Compound  Symmetry  Case  Theory  Surface energy [J/m²]
cubic Sr2PtTe (100) surface  Fm-3m  -  ML-r²SCAN  0.44
CuMgTi2TaC2O3  P21/m  (10-2) surface  ML-r²SCAN  1.21
monoclinic YGa7Al24N32 (010) surface  Cm  -  ML-r²SCAN  2.21
ZnRhCr2  P4/mmm  (103) surface  ML-r²SCAN  1.97
rhombohedral Rb6OBr4 (01-12) surface  R-3c  -  ML-r2SCAN+rVV10  0.26
orthorhombic BaSr3B3NF20 (101) surface  Pmn2_1  -  ML-r²SCAN  0.30
rhombohedral Ni2CuAg (0001) surface  R-3m  -  ML-r2SCAN+rVV10  1.31
monoclinic Ba2AlGeN (11-1) surface  P2_1/m  -  ML-r²SCAN  0.57
CsRbCa2Sb2  P4mm  (103) surface  ML-r2SCAN+rVV10  0.48
cubic Ga3Si23 (210) surface  Pm-3n  -  ML-r²SCAN  1.04
Gd2AlSbO7  Imma  (101) surface  ML-r²SCAN  1.40
monoclinic Co5B2 (11-1) surface  C2/c  -  ML-r²SCAN  2.66